Surrogate-model predictions for possibly hypothetical materials.

Crystal & Space group & Method & Long-wavelength birefringence \\
\hline
PbGa2O2S2 & Cccm & ML-r2SCAN shifted to the HSE06 gap+SOC & 0.160 \\
strontium zinc oxide (SrZnO$_2$) & Pnma & ML-r2SCAN shifted to the HSE06 gap & 0.037 \\
KRbAl$_6$Tl$_4$F$_{24}$ & R-3m & ML-r2SCAN shifted to the HSE06 gap & 0.0067 \\
CsAgBiI6 & C2 & ML-r2SCAN+rVV10 shifted to the HSE06 gap & 0.57 \\
Si2AlF8 & P-1 & ML-r2SCAN+U shifted to the HSE06 gap & 0.038 \\
NaZnPO4 & P21/c & ML-r2SCAN shifted to the HSE06 gap & 0.0090 \\
sodium niobium oxide (Na$_5$Nb$_6$O$_{18}$) & P1 & ML-r2SCAN shifted to the HSE06 gap & 0.111 \\
mercury cadmium sulfide (HgCdS$_2$) & P-4m2 & ML-r2SCAN shifted to the HSE06 gap & 0.0145 \\
Re16O25 & I-42m & ML-r2SCAN shifted to the HSE06 gap & 0.053 \\
samarium yttrium platinum oxide (Sm$_3$YPt$_4$O$_{14}$) & R-3m & ML-r2SCAN shifted to the HSE06 gap & 0.0190 \\
Mn$_3$H$_2$F$_8$ & C2/m & ML-r2SCAN+U shifted to the HSE06 gap & 0.039 \\
Ca$_2$InSbSe$_5$ & Cmc2$_1$ & ML-r2SCAN+rVV10 shifted to the HSE06 gap & 0.196 \\
CA2 (CaAl$_4$O$_7$) & Pnma & ML-r2SCAN shifted to the HSE06 gap & 0.0128 \\
hafnium manganese oxide (Hf$_3$Mn$_2$O$_7$) & Cm & ML-r2SCAN+U shifted to the HSE06 gap & 0.203 \\
yttrium lithium hafnium sulfide (YLiHfS$_4$) & Imma & ML-r2SCAN shifted to the HSE06 gap & 0.075 \\
holmium sesquisulfide (Ho$_2$S$_3$) & R-3c & ML-r2SCAN shifted to the HSE06 gap & 0.0239 \\
SrNbZn$_2$CoO$_7$ & Aea2 & ML-r2SCAN+U shifted to the HSE06 gap & 0.077 \\
Cs$_5$V$_2$BrCl$_2$O$_6$ & Immm & ML-r2SCAN+rVV10 shifted to the HSE06 gap & 0.047 \\
RbAuPHgTe2 & C2/m & ML-r2SCAN+rVV10 shifted to the HSE06 gap & 0.53 \\
strontium titanium oxide (SrTi$_2$O$_4$) & I4$_1$/a & ML-r2SCAN+U shifted to the HSE06 gap & 0.067 \\
rubidium neodymium selenide (RbNdSe$_2$) & R-3m & ML-r2SCAN+rVV10 shifted to the HSE06 gap & 0.118 \\
CaAs$_2$O$_6$ & P-31m & ML-r2SCAN shifted to the HSE06 gap & 0.054 \\
Cs$_2$Rb$_3$ClO$_6$ & C2/m & ML-r2SCAN shifted to the HSE06 gap & 0.0224 \\
C$_7$H$_7$AgO$_3$S & P2$_1$/c & ML-r2SCAN+rVV10 shifted to the HSE06 gap & 0.149 \\